To the reader: each result here is what a machine-learned model estimates the named functional would give, not a calculation or measurement. Some random noise has been added.

The table lists the ML-r2SCAN+rVV10 relaxed work of separation (cost per unit area of detaching the film, with the impurity on the more favourable face) for anti-CdI2-type Nb2C(01-11) covered first with 11.3 Si atoms per square nanometre and then with CuAu(101) (remark: this method has passed no lab check, and failed one on pairs that react) as 2.4 J/m2.
Checked the ML-r2SCAN relaxed separation work (lower of the values for leaving the impurity on the film or on the substrate) for Cd(0001) bonded to NiGe(111) (MnP structure) with 6.1 Mn atoms per square nanometre in between (remark: not checked against measurements) and got 1.5 J/m².
The relaxed film-substrate work of separation for TiO2(101) (rutile structure) coated with Co(0001), with Zr at a dose of 9.3e14 cm^-2 at the boundary (remark: not checked against measurements), according to ML-r2SCAN, is 2.6 J/m2.
Note that the ML-r2SCAN relaxed separation work for the W(110)/YAlO3(010) (orthorhombic perovskite structure) interface after the addition of a sheet density of 2.7e14 O atoms per cm² (remark: not checked against measurements) is 2.18 J/m2.
Within the ML-r2SCAN approximation, the separation energy per unit area (after relaxation, impurity kept on the side that minimizes the energy) for the Sn(100)-on-Ta-ended aluminium diboride-type TaB2(0001) interface carrying a sheet density of 7.1e14 Cl atoms per cm² (remark: not checked against measurements) takes the value 0.0 J/m2.
Using ML-r2SCAN, we find that the relaxed separation work (lower of the values for leaving the impurity on the film or on the substrate) for the Pd(001)/X2 oxyorthosilicate-type Y2SiO5(-111) junction incorporating Mn at 1.11 monolayer coverage (remark: not checked against measurements) is 1.79 J/m2.
The table lists the ML-r2SCAN+rVV10 impurity-modified work of separation for the TiN(001)-on-Mo-ended Mo3Si(110) (A15 structure) interface carrying 2.0e14 H atoms per square centimetre (remark: this method has passed no lab check, and failed one on pairs that react) as about 2.39 J/m².
